Properties predicted by machine learning for materials that may not exist (not simulated directly)

compound	functional	interface dipole [eV]
La2Sn2O7(100)/K2Pt(111) interface	ML-r²SCAN+rVV10	1.69
Sb2Te3(0001)/Zn2Sn(110) (Fm-3m) interface	ML-r²SCAN+rVV10	-0.06
Zr2Si(101)/BaSnF6(11-20) interface	ML-r²SCAN+rVV10	-0.66
Nb(100)/CaCl2(010) interface	ML-r²SCAN+rVV10	-0.26
P-3m1 PtSe2(0001) on Pnna BiTaO4(100), fit 2	ML-r²SCAN+rVV10	-0.08
Ag2F(01-11)/Ca3WO6(010) interface	ML-r²SCAN+rVV10	0.26
BaSnO3(100)/AgInTe2(001) interface	ML-r²SCAN+rVV10	-0.96
F-43m GaN(100) on P4/nmm Bi2OS2(001)	ML-r²SCAN+rVV10	1.36